Estimates for ideal, clean interfaces

At the ML-r2SCAN+rVV10 level, TiB(001) [Pnma] grown on Na2PtO2(010) [Immm] (remark: this method failed a lab check: work of separation) shows a work of separation of 2.08 J m-2.
According to ML-r2SCAN+rVV10, CoGe(100) [C2/m] grown on InF3(10-14) [R-3c] (remark: this method failed a lab check: work of separation) has a work of separation of 1.15 J m-2.
According to ML-r2SCAN+rVV10, LuRh2(110) [Fd-3m] grown on HfRu(100) [Pm-3m] has a work of separation of 5.25 J m-2.
According to ML-r2SCAN+rVV10, BaNbO3(100) [Pm-3m] grown on AlAs(100) [F-43m] (remark: this method failed a lab check: work of separation) has a work of separation of 1.9 J m-2.
According to ML-r2SCAN+rVV10, YB4(100) [P4/mbm] grown on Mn2Au(110) [I4/mmm] has a work of separation of 2.14 J m-2.
According to ML-r2SCAN+rVV10, RbDyO2(0001) [R-3m] grown on Cu2O(111) [Pn-3m] has a work of separation of 0.6 J m-2.
At the ML-r2SCAN+rVV10 level, Fm-3m Co2FeAl(110) on Fm-3m NaCl(110) (remark: this method failed a lab check: work of separation) shows a work of separation of 0.59 J m-2.
According to ML-r2SCAN+rVV10, Y3Ge4(001) [Cmcm] grown on BiGaO3(100) [Pcca] (remark: this method failed a lab check: work of separation) has a work of separation of 2.29 J m-2.
At the ML-r2SCAN+rVV10 level, Ca(111) [Fm-3m] grown on YSi2(11-20) [P6/mmm] shows a work of separation of 1.81 J m-2.
According to ML-r2SCAN+rVV10, NdZn(110) [Pm-3m] grown on Hf3Si2(110) [P4/mbm] has a work of separation of 3.04 J m-2.
At the ML-r2SCAN+rVV10 level, PtSn(10-10) [P6_3/mmc] grown on In(101) [I4/mmm] shows a work of separation of 1.45 J m-2.
At the ML-r2SCAN+rVV10 level, SrSi6N8(010) [Imm2] grown on SrMg2Sb2(0001) [P-3m1] shows a work of separation of 1.13 J m-2.